Approximate values from a learned model for real and hypothetical materials

| crystal | space group | theory | bulk resistivity at room temperature [uOhm cm] |
|---|---|---|---|
| Y5GeTe4 | R-3 | ML-r²SCAN | 35.0 |
| SmMgPd | P-62m | ML-r²SCAN | 62 |
| PbV4Te8 | R3m | ML-r²SCAN | 201 |
| YPdGa | Pnma | ML-r²SCAN | 42.5 |
| Ba8Te | P-62m | ML-r²SCAN | 102 |
| SmAu3Al7 | R-3c | ML-r²SCAN | 17.1 |
| PdCr | P213 | ML-r²SCAN | 47 |
| LaTaAsO | P4/nmm | ML-GGA-PBEsol | 45.6 |
| Ba4Cd3O10 | I4/mmm | ML-r²SCAN | 53 |
| Ru2Be | Fddd | ML-GGA-PBEsol | 35.7 |
| Ti3MoIn2 | Cmmm | ML-r²SCAN | 77 |
| LaRh5As3 | Cmcm | ML-GGA-PBEsol | 105 |
| Ca5Au2Al3 | Cmcm | ML-r²SCAN | 71 |
| Hf4AlN2 | Cmcm | ML-GGA-PBEsol | 36.9 |
| HfW2 | Fd-3m | ML-r²SCAN | 10.5 |
| Ta2Ga4Fe3B | Immm | ML-GGA-PBEsol | 88 |
| Sc5GeS4 | I4/m | ML-r²SCAN | 23.5 |
| dititanium oxide | I41/amd | ML-r²SCAN | 41.1 |
| Zr7RuN8 | Fm-3m | ML-r²SCAN | 41.5 |
| Mg5In4 | I4/mmm | ML-r²SCAN | 9.2 |
| La6TeS2 | P21/c | ML-r²SCAN | 234 |
| ZnGaN2 | R3m | ML-r²SCAN | 31.1 |
| LiPdGa | P63/mmc | ML-GGA-PBEsol | 10.7 |
| Ba2RhPd | P21/m | ML-r²SCAN | 46.4 |
| HoV22B11 | Pnma | ML-PBEsol + SOC | 66 |
| FeIr | R-3m | ML-r²SCAN | 17.8 |
| BaRh2ZrAs | P21/m | ML-r²SCAN | 88 |
| Ca5Sc2Ni7AsN | Pm | ML-GGA-PBEsol | 33.3 |
| La4Zr3Ga3Si9Ni | I4mm | ML-r²SCAN | 47 |
| Ca3Ta8Zn3N16 | R-3m | ML-r²SCAN | 133 |
| Ti4MoC4 | I4/m | ML-r²SCAN | 31.7 |
| Ag3Sn7 | Cmmm | ML-PBEsol + SOC | 23.4 |